Estimates, from a fitted model

compound | ML-estimated band gap [eV]
Al2NiS4 | 1.55
Cu4Ge7O16 | 2.80
Ba2Ru2(SiO5)3 | 1.59
Sr4GaAgSe6 | 2.29
BiSeCl | 1.52
cubic antiperovskite Sr3AsN | 1.21
BaRb2SnSe4 (Ama2, no. 40) | 2.57
La3TlGeSe7 | 1.90
GdPrSe3 | 1.49
TiS1.5Se0.5 | 0.47
Ba3Sb2Se7 | 1.42
K2Ce(AsO4)2 | 2.67
Na0.5Si0.92C0.08Pb1.75S4 | 2.24
LuB(SbO4)2 | 3.54
Yb0.6Gd0.4Se (Fm-3m) | 0.97
EuTl2GeS4 | 1.94
MnAs2H4O4 | 3.51
LaSeBrO4 | 4.66
Ga0.3In0.7Se | 1.32
Rb3B6ClO10 | 6.84
Rb0.5Tl0.5PrTe2 | 1.38
BiI0.52Br0.48 | 0.14
SrLa2Ir3O10 | 0.20
Cs0.8Rb1.2VAgS4 | 1.78
NaSm(NbS3)2 (P21/c) | 0.80
Re3Sb3Mo8O25 | 0.79
KGeBr3 (potassium germanium bromide) | 2.93
La2Ti2GeO9 | 3.57
RbNb2.9Sb0.1Ti2O12 | 3.16
Ba3Ho2P4S15.9Se0.1 (Pbcn) | 3.22
Ba3RuSeO8 | 1.62
GaO0.1N0.9 | 3.16